ML estimates (not simulated directly)

Task: estimate the ML-r²SCAN+U result for Ni2GeO4 (Pnma, no. 62) (at 300 K).
Answer: lattice thermal conductivity without isotope scattering 12.4 W/(m·K)

Q: What does ML-r²SCAN give for LaSiAsSbH (Pca2_1, no. 29) (temperature: 300)?
A: The isotropic average of the lattice thermal conductivity tensor at 300 K without isotopic disorder (phonon Boltzmann equation, r2SCAN meta-GGA) is 5.0 W/(m·K).

Q: What does ML-r²SCAN give for CaAu2SnS4 (I222, no. 23) (at 300 K)?
A: The lattice thermal conductivity without isotope scattering is 1.05 W/(m·K).

Task: estimate the ML-r²SCAN+rVV10 result for ordered Mg0.4Zn0.6Se (Cmc2_1, no. 36) (temperature: 300).
Answer: isotropic average of the lattice thermal conductivity tensor at 300 K without isotopic disorder (phonon Boltzmann equation, r2SCAN meta-GGA) 9.7 W/(m·K)

Task: estimate the ML-r²SCAN+rVV10 result for Cd7Te6S (C222, no. 21).
Answer: isotropic average of the lattice thermal conductivity tensor at 300 K without isotopic disorder (phonon Boltzmann equation, r2SCAN meta-GGA) 2.52 W/(m·K)

Task: estimate the ML-r²SCAN result for ZnBiSbTe (Pmc21) (temperature: 300).
Answer: isotropic average of the lattice thermal conductivity tensor at 300 K without isotopic disorder (phonon Boltzmann equation, r2SCAN meta-GGA) 3.5 W/(m·K)

Task: estimate the ML-r²SCAN result for NbPO5 (Ima2, no. 46) (at 300 K).
Answer: lattice thermal conductivity without isotope scattering 3.3 W/(m·K)

Task: estimate the ML-r²SCAN result for K2Na2SrCaTi3O10 (C2/c) (at 300 K).
Answer: lattice thermal conductivity without isotope scattering 2.24 W/(m·K)

Q: What does ML-r²SCAN give for Ba5In3HfTa3O18 (P2_1/m, no. 11) (at 300 K)?
A: The lattice thermal conductivity without isotope scattering is 2.73 W/(m·K).

Q: What does ML-r²SCAN+rVV10 give for Rb2PdSe2 (Immm, no. 71)?
A: The isotropic average of the lattice thermal conductivity tensor at 300 K without isotopic disorder (phonon Boltzmann equation, r2SCAN meta-GGA) is 2.45 W/(m·K).

Task: estimate the ML-r²SCAN+U result for Rb4Tc5Ag6F30 (Fm-3m, no. 225) (at 300 K).
Answer: lattice thermal conductivity without isotope scattering 0.54 W/(m·K)

Task: estimate the ML-r²SCAN+rVV10 result for Ag3VS4 (P-43m, no. 215) (at 300 K).
Answer: lattice thermal conductivity without isotope scattering 1.52 W/(m·K)